Machine-learning estimates for real and hypothetical materials (not calculations):

When the Ni(B) alloy at 750 K is calculated with ML-r²SCAN, the Gibbs free energy of grain boundary segregation is -1.60 eV.
When Rh in Ta at 500 K is calculated with ML-r²SCAN, the Gibbs free energy of grain boundary segregation is -0.61 eV.
We ran ML-r²SCAN on the Pd(Fe) alloy at 650 K and found that its Gibbs free energy of grain boundary segregation is -0.08 eV.
We ran ML-r²SCAN on Fe in Cu at 500 K and found that its Gibbs free energy of grain boundary segregation is -0.15 eV.
We ran ML-r²SCAN on Ta in Al at 700 K and found that its Gibbs free energy of grain boundary segregation is -0.31 eV.
We ran ML-r²SCAN on the Ru(Sb) alloy at 450 K and found that its Gibbs free energy of grain boundary segregation is -0.80 eV.
When the Au(Sn) alloy at 800 K is calculated with ML-r²SCAN, the Gibbs free energy of grain boundary segregation is -0.32 eV.
We ran ML-r²SCAN on O in Ir at 650 K and found that its Gibbs free energy of grain boundary segregation is -1.39 eV.
We ran ML-r²SCAN on the W(N) alloy at 550 K and found that its Gibbs free energy of grain boundary segregation is -2.86 eV.
We ran ML-r²SCAN on the Cu(Ba) alloy at 850 K and found that its Gibbs free energy of grain boundary segregation is -2.26 eV.
When the Al(Ir) alloy at 450 K is calculated with ML-r²SCAN, the Gibbs free energy of grain boundary segregation is -0.63 eV.
When the Al(Ru) alloy at 400 K is calculated with ML-r²SCAN, the Gibbs free energy of grain boundary segregation is -0.49 eV.